Calculated results with some random noise added

monoclinic HfO2 [P21/c], nearest-neighbor pair of an extra, interstitial fluorine atom and lutetium at a hafnium site by approximate HSE06 (remark: Lu_Hf–F_i(+1) can rearrange into a lower defect; the host may rearrange around Lu_Hf–F_i(+1); a lower state of Lu_Hf–F_i(+1) may be missing; Lu_Hf–F_i can rearrange into a lower defect; F_i(+1) can rearrange into a lower defect; F_i can rearrange into a lower defect) → binding energy of the complex formed via Lu_Hf(0) + F_i(+1) → Lu_Hf–F_i(+1) 0.94 eV